amorphous Se₆₅Te₃₀Hf₅ | ML-r2SCAN+rVV10 (remark: a learned potential made the glass) | density 4.97 g/cm³
FeB-type ZrGe (110) grown on fcc Cu (100) | ML-r2SCAN+rVV10 (remark: this method failed a lab check) | work of separation 2.66 J/m²
NiBi (P63/mmc) | ML-r²SCAN (remark: without LO-TO splitting) | highest zone-center phonon frequency 203 cm⁻¹
Fe₂RuGe₆ (C222, orthorhombic) | ML-r²SCAN | formation energy 0.05 eV per atom
LiCu₂SbO₄ (C2/c, monoclinic), Li-on-Sb antisite, growth conditions most conducive to defect formation | ML-r2SCAN with HSE06 band edges (remark: further charges may be stable) | formation energy with Fermi level in mid gap 1.85 eV
Ra₃TeS₂ (P3̄m1, trigonal) | ML-HSE | predicted band gap 2.60 eV
V₁₃Mo₃(111) surface (Amm2, orthorhombic) | ML-RPBE | adsorption energy of C by RPBE 0.49 eV
Y₂MgCoS₅ (P2₁/c, monoclinic) | ML-HSE | electronic permittivity 6.64
amorphous Ag₄₄Ga₃₅Te₁₂Ge₉ | ML-r2SCAN+rVV10 (remark: a learned potential made the glass) | Young's modulus 52.0 GPa
RhSi (P6̄m2, hexagonal) | ML-r²SCAN | mean linear thermal expansion at 300 K 8.8 ppm/K
MgGa₉Al₂ (P4/mmm, tetragonal) | ML-r²SCAN | formation energy 0.08 eV per atom
Nd₃Zn₄CuAg₂ (I4/mmm, tetragonal) | ML-r2SCAN+rVV10 | formation energy -0.27 eV per atom